These calculated values have been blurred a little, so none is exact

[approximate HSE06] hexagonal boron nitride, complex of an oxygen substitutional on nitrogen and an oxygen substitutional on nitrogen (remark: the host may rearrange around O_N–O_N(-2)): transition level above valence band (-1/-2) = 5.55 eV
[approximate HSE06] ZnSe (zinc monoselenide), Va_{Zn}-mediated Ti_{Zn} diffusion, net charge 0: migration barrier (in all three dimensions) = 0.88 eV
[approximate HSE06] low quartz (silicon(IV) oxide), complex of a gallium substitutional on silicon and a carbon substitutional on oxygen (remark: C_O–Ga_Si(-3) may not be converged; C_O–Ga_Si can rearrange into a lower defect): binding energy (positive if they attract) (C_O(-2) + Ga_Si(-1) → C_O–Ga_Si(-3)) = -1.67 eV
[approximate HSE06] wurtzite beryllium monoxide, complex of a hydrogen interstitial defect and a boron substitutional on beryllium: binding energy (positive if they attract) (Fermi level at mid-gap) = 0.15 eV
[approximate HSE06] GaN (gallium mononitride), complex of a tin substitutional on gallium and an arsenic substitutional on nitrogen: binding energy (positive if they attract) (Fermi level at the valence band's top) = -0.85 eV
[approximate HSE06] α-aluminum(III) oxide, complex of a vacant aluminum site and a calcium substitutional on aluminum (remark: Ca_Al–v_Al(+3) can rearrange into a lower defect; the host may rearrange around Ca_Al–v_Al(+3); Ca_Al–v_Al(+2) can rearrange into a lower defect; the host may rearrange around Ca_Al–v_Al(+2); Ca_Al–v_Al can rearrange into a lower defect): transition level above valence band (+3/+2) = 0.02 eV
[approximate r2SCAN] Co (cobalt metal) (#194), diffusion of interstitial nitrogen, hcp: migration barrier (within the (0 0 1) plane) = 1.22 eV
[approximate HSE06] beta-Ga2O3 (C2/m), Hf on Ga's site next to S on O's site: binding energy (positive if they attract) (Hf_Ga(+1) + S_O(+2) → Hf_Ga–S_O(+3)) = -0.94 eV
[approximate HSE06] anatase (titanium(IV) oxide), complex of a niobium substitutional on titanium and an aluminum substitutional on titanium: binding energy (positive if they attract) (Al_Ti(0) + Nb_Ti(+1) → Al_Ti–Nb_Ti(+1)) = 0.53 eV
[approximate HSE06] zinc-blende CdTe (F-43m), vacancy of Cd next to a vacancy of Cd (remark: v_Cd–v_Cd can rearrange into a lower defect): binding energy (positive if they attract) (v_Cd(-2) + v_Cd(0) → v_Cd–v_Cd(-2)) = 0.59 eV
[approximate HSE06] α-quartz germanium(IV) oxide (#152), complex of an yttrium substitutional on germanium and a nitrogen substitutional on oxygen (remark: N_O–Y_Ge(+3) can rearrange into a lower defect; N_O–Y_Ge(+3) may not be converged; N_O–Y_Ge can rearrange into a lower defect; a lower state of N_O–Y_Ge(+3) may be missing; the host may rearrange around N_O(+2); Y_Ge can rearrange into a lower defect; the host may rearrange around Y_Ge(+2); a lower state of Y_Ge(+2) may be missing): binding energy (positive if they attract) (Fermi level at the host's own trapped hole's level) = 1.51 eV
[approximate HSE06] m-zirconium(IV) oxide, complex of a fluorine interstitial defect and a silicon substitutional on zirconium (remark: some electrons of Si_Zr–F_i(-3) may be the host's own; Si_Zr–F_i can rearrange into a lower defect): transition level above valence band (-1/-3) = 4.64 eV